A fitted model's guesses for materials that may not exist:

According to ML-r2SCAN, LaPd9B2 (P21/m, no. 11) has a ħω_p of 3.4 eV.